Throughout this document, values are a machine-learned model's estimates of what the named functional would produce, not calculations or measurements. Some random noise has been added.

For the Co(0001)/Al-ended Ti2AlC(0001) (211 MAX structure) boundary decorated with Al at 2/3 monolayer coverage (remark: not checked against measurements), the relaxed work of separation (impurity left on the energetically preferred surface) at the ML-estimated r2SCAN level of theory is 2.42 J/m2.
The ML-estimated r2SCAN value of the interfacial work of separation (both surfaces relaxed, impurity retained by the one that binds it more strongly) for Pd(001) in contact with lithiophosphate-type Li3PO4(010) across an interface containing C at 1.00 monolayer coverage (remark: not checked against measurements) is 0.0 J/m².
Note that the ML-estimated r2SCAN+rVV10 relaxed work of separation (impurity left on the energetically preferred surface) for rock salt-type KBr(001) covered first with an amount of O equivalent to 1/4 ML and then with Rh(111) (remark: this method failed a lab check: a work of adhesion's change between two substrates) is about 0.6 J/m².
Turning to the TiAl(101)/β-YF3-type YF3(010) junction incorporating 7.2 atoms/nm² of F (remark: not checked against measurements), the ML-estimated r2SCAN work of separation amounts to 0.4 J/m2.
The ML-estimated r2SCAN work of separation for Ag(111)/rutile-type GeO2(101) with 4.3e14 atoms/cm² of H between film and substrate (remark: not checked against measurements) is about 0.49 J/m².
Property: relaxed separation work; system: the TiN(001)/Mo2C(111) (ζ-Fe2N structure) boundary decorated with 1.2e15 Si atoms per square centimetre (remark: this method has passed no lab check, and failed one on pairs that react); ML-estimated r2SCAN+rVV10 value: 1.25 J/m2.
Going by ML-estimated r2SCAN, the relaxed adhesion energy (work per area to split the interface, minimized over which surface keeps the impurity) for the Mo(110)-on-HfO2(111) (baddeleyite structure) interface carrying 2.1 atoms/nm² of H (remark: not checked against measurements) should be 1.1 J/m2.
In ML-estimated r2SCAN, the relaxed separation work (lower of the values for leaving the impurity on the film or on the substrate) associated with the Tl(0001)-on-O-ended PtCoO2(0001) (delafossite structure) interface carrying 1.0e15 atoms/cm² of H (remark: not checked against measurements) is 0.0 J/m².
In ML-estimated r2SCAN+rVV10, the relaxed work of separation (cost per unit area of detaching the film, with the impurity on the more favourable face) associated with the La(111)/Al-ended Ti3AlC2(0001) (312 MAX structure) junction incorporating 12.3 F atoms per square nanometre (remark: this method has passed no lab check, and failed one on pairs that react) is 0.76 J/m2.
The ML-estimated r2SCAN relaxed film-substrate work of separation for Y(0001)/α-MoB-type MoB(112) with a sheet density of 8.7e14 Cr atoms per cm² between film and substrate (remark: not checked against measurements) is 3.4 J/m2.
The value we adopt for the ML-estimated r2SCAN+rVV10 work of separation (relaxed separated slabs minus the joined interface, per unit area, with the impurity on its preferred side) of rock salt-type TaN(001) coated with Al3Sc(111), with 3.5 atoms/nm² of H at the boundary (remark: this method has passed no lab check, and failed one on pairs that react) is 1.9 J/m².
In the case of the NiAl(110)/LaScO3(100) (orthorhombic perovskite structure) interface with a sheet density of 7.7e14 N atoms per cm² (remark: this method failed a lab check: a work of adhesion's change between two substrates), the work of separation (relaxed separated slabs minus the joined interface, per unit area, with the impurity on its preferred side) from ML-estimated r2SCAN+rVV10 is 2.0 J/m².
With ML-estimated r2SCAN+rVV10, the interfacial work of separation for TaN(10-11) (ε-TaN structure) coated with TiN(001), with S at 6.0 atoms per nm² at the boundary (remark: this method has passed no lab check, and failed one on pairs that react) is 1.0 J/m2.
